Approximate values: calculated results with some random noise added.

For Mg migration by the vacancy mechanism in InP (F-43m, zinc-blende, on In's site, paired with a vacancy of In, charge -4) (remark: The guest and the vacancy have formal charges of one sign, so they may repel, and be kept together only by the definition; In r2SCAN a form with the empty site further from the guest, or the host further rearranged, lies up to 0.2 eV below the lowest compact form), the highest saddle-point energy for solute jumps at the approximate r2SCAN level of theory is about 1.42 eV.
In this work, the highest saddle-point energy for solute jumps for Si-vacancy-assisted migration of Si-site Ge in 3C-carborundum (-1 charge state, unpaired electrons: 3) (remark: If the spin changes on the way, to 1 unpaired electrons, the barrier in r2SCAN could be as low as 3.52 eV; If the spin changes on the way, to 1 unpaired electrons, the barrier in HSE06 could be as low as 3.47 eV) at the approximate HSE06 level is about 3.2 eV.
System: the Hf-Mg pair (Hf_Zr–Mg_Zr) in monoclinic zirconium(IV) oxide; functional: approximate HSE06; pairing energy (energy cost of separating the pair) for E_F = E_v + E_g/2: about -0.03 eV.
Using approximate r2SCAN, we find that the energy to move the dopant from the germanium interior to the GaAs interior for Li as an interstitial at the interface of GaAs on Ge(001) (1.55×10¹⁴ per cm²) is 0.1 eV.
Turning to Ti migration by the vacancy mechanism in Ni (Fm-3m, fcc, on Ni's site, paired with a vacancy of Ni), the approximate r2SCAN dopant–vacancy binding energy (positive for a bound pair) amounts to 0.1 eV.
Within the approximate dielectric-dependent hybrid + spin-orbit coupling approximation, the VBO (YInO3 − KTaO3) for YInO3/KTaO3 on KTaO3(001) takes the value about 0.32 eV.
Note that the approximate PBE0 pairing energy (energy cost of separating the pair) for (S_N–V_Al)′ formed from S_N^• + V_Al′′ for the S-vacancy pair (S_N–V_Al) in wurtzite aluminium nitride (remark: S_N–v_Al can rearrange into a lower defect; v_Al can rearrange into a lower defect) is about 2.78 eV.
Q: What is the approximate r2SCAN+rVV10 separation work for the Ta2B (101) (CuAl2 type)–Ta (110) interface? A: about 4.33 J m⁻².
Density functional theory with approximate HSE06 puts the ΔE (substituting for Al in bulk AlAs, relative to the main interface site) for substitutional In on the Al or Ga site at the AlAs/GaAs(001) heterointerface (2D concentration of 1.56×10¹⁴ atoms per cm²) at 0.01 eV.
Property: pairing energy (energy cost of separating the pair) for p-type limit, E_F = E_v; system: the Hf-Hf pair (Hf_In–Hf_In) in InGaZnO4 (indium gallium zinc oxide) (P2/m, #10, long-range-ordered alloy); approximate HSE06 value: 0.05 eV.
Entry for Zn_Ge or Zn_Si at the interface between Si and the Si0.75Ge0.25(001) substrate (2D concentration of 1.66×10¹⁴ atoms per cm²) (remark: the alloy is an ordered stand-in): approximate HSE06 solute energy relative to the main interface site (substituted for Si, second atomic layer on the Si0.75Ge0.25 side) = 0.02 eV.
For InOCl on MoSSe (remark: this method failed a lab check: barrier for holes), we find the approximate r2SCAN+rVV10 with HSE06 band edges VBO (MoSSe − InOCl) to be about 3.1 eV.
Our approximate r2SCAN estimate of the segregation energy from bulk Ge for the F interstitial at the interface between Ge and the Si(111) substrate (2D concentration of 1.95×10¹⁴ atoms per cm²) (remark: another sort of site lies lower) is -0.01 eV.
Approximate r2SCAN dopant energy at the interface relative to that in bulk GaAs for substitutional Sc on the Al or Ga site at the AlAs/GaAs(001) heterointerface (2D concentration of 1.56×10¹⁴ atoms per cm²): about -0.07 eV.
Approximate r2SCAN predicts the trap level E_t − E_v (2+/0) for the Cl-Ge pair (Cl_O–Ge_Al) in corundum (aluminum(III) oxide) to be about 3.33 eV.
Our approximate HSE06 estimate of the trap depth E_c − E_t (1+/0) for Ga on Ti's site next to a vacancy of O in rutile TiO2 (P42/mnm) (remark: sensitive to the host's soft mode) is about 0.1 eV.
With exchange and correlation described by approximate r2SCAN+rVV10 with HSE06 band edges, the CBO (ZrSeS − MoS2) for monolayer ZrSeS stacked on monolayer MoS2 is about -0.5 eV.
